At the ML-r²SCAN+rVV10 level, AgGaTe2 (space group #115) (remark: without LO-TO splitting) shows an ω_max(Γ) of 212 cm-1.
According to ML-HSE06, the (021) surface of ZnPdPt2O6 (space group Cmmm) (from the bulk band edges) has an ionisation energy of 6.60 eV.
According to ML-RPBE, the (100) face of W11Au8 (space group #62) has an E_ad of S using RPBE of -0.39 eV.
At the ML-r2SCAN level, AlPa2TaN6 (space group #14) shows a formation energy per atom of -1.63 eV/atom.
According to ML-r2SCAN, Sr7Ca2Mg4Hf4O21 (space group #8) has an isotopically pure average lattice thermal conductivity at 300 K (r2SCAN, BTE) of 2.27 W/m·K.
At the ML-r2SCAN level, amorphous SiO2/HfO2 with a mixed-oxide dipole layer (75% Na, 25% Y) (remark: a learned potential made the glass; this method failed a lab check; the HfO2 is largely crystalline) shows a threshold voltage shift of -1.359 V.
According to ML-r²SCAN+rVV10, I4/mcm Nb5Ge3(110) on P42/nmc HfO2(100) (remark: this method failed a lab check) has a work of separation W_sep of 2.22 J/m^2.
At the ML-r2SCAN level, MnBRh2 (space group #123) shows a plasma frequency ω_p of 4.33 eV.
At the ML-r²SCAN+rVV10 level, I4/m Zr5Te4(100) on Pnma TaVO5(100) (remark: this method failed a lab check) shows a work of separation W_sep of 0.82 J/m^2.
According to ML-r²SCAN+U, LiFeS2 (space group C2/m) has an estimated energy band gap of 1.00 eV.
At the ML-r²SCAN+rVV10 level, Bi(0001) on Ni2B(112) (CuAl2 structure) (remark: this method failed a lab check) shows a work of separation W_sep of 1.72 J/m^2.
According to ML-r2SCAN, Y2HfH7 (space group #164) has a G of 58 GPa.
According to ML-r²SCAN, quasi-harmonic to first order, Ru6Ge2C (space group #123) has a r2SCAN-calculated average linear thermal expansivity at T = 300 K of 8.2 ×10⁻⁶ K⁻¹.
According to ML-HSE06, a F-site vacancy (V_{F}) in LaRhF6 (space group #148) (remark: further charges may be stable) has an ε(+1/0) − E_v of 1.52 eV.
At the ML-r²SCAN+rVV10 level, CuAlI4 (space group P-42c) (remark: without LO-TO splitting) shows an ω_max(Γ) of 343 cm-1.
At the ML-r²SCAN+rVV10 level, the (30-31) face of In19Se18 (space group #187) shows a work function of 4.60 eV.